orthorhombic Ba2HoInS5 (#36), (010) face, from the bulk band edges; ML-HSE06 (remark: 4f levels left out); EA: 4.03 eV